Surrogate-model predictions

When diffusion of interstitial arsenic in La2O3 (space group P-3m1, trigonal) (hexagonal, charge state +1) is calculated with ML-estimated DFT-HSE06, the migration barrier is 1.08 eV. We ran estimated DFT-r2SCAN on vanadium migration by the interstitial mechanism in SnO2 (space group P42/mnm) (rutile, charge +1) and found that its migration barrier is 0.92 eV. When diffusion of interstitial manganese in TiO2 (space group I41/amd, tetragonal) (anatase, charge state +1) is calculated with ML-DFT-HSE06, the migration barrier is 0.95 eV. We ran ML-DFT-HSE06 on Ta migration by the vacancy mechanism in CaF2 (space group Fm-3m) (fluorite-type, on Ca's site, paired with a vacancy of Ca, charge +1) and found that its migration barrier is 3.03 eV. We ran ML-estimated DFT-HSE06 on diffusion of the Cu_C-Vac_C complex in C (space group Fd-3m, cubic) (diamond-cubic, charge state -2) and found that its migration barrier is 7.45 eV. We ran estimated DFT-r2SCAN on La migration by the vacancy mechanism in GaSb (space group F-43m) (zinc-blende, on Ga's site, paired with a vacancy of Ga, charge +3) and found that its migration barrier is 2.11 eV. We ran ML-estimated DFT-HSE06 on diffusion of interstitial tantalum in BeO (space group P63mc, hexagonal) (wurtzite, charge state +3) and found that its migration barrier is 1.96 eV. We ran estimated DFT-r2SCAN on diffusion of interstitial tantalum in BAs (space group F-43m, cubic) (zinc-blende, charge state -1) and found that its migration barrier is 2.56 eV. When diffusion of interstitial cobalt in Si2N2O (space group Cmc21, orthorhombic) (orthorhombic, charge state +3) is calculated with surrogate DFT-r2SCAN, the migration barrier is 0.67 eV. We ran ML-DFT-r2SCAN on diffusion of the Pt_Si-Vac_Si complex in NiSi (space group Pnma, orthorhombic) (orthorhombic) and found that its migration barrier is 1.87 eV. We ran ML-DFT-HSE06 on diffusion of interstitial boron in Si (space group Fd-3m, cubic) (diamond-cubic, charge state 0) and found that its migration barrier is 0.79 eV. We ran ML-predicted DFT-HSE06 on diffusion of interstitial vanadium in LiTaO3 (space group R3c, rhombohedral) (rhombohedral, charge state +2) and found that its migration barrier is 1.92 eV.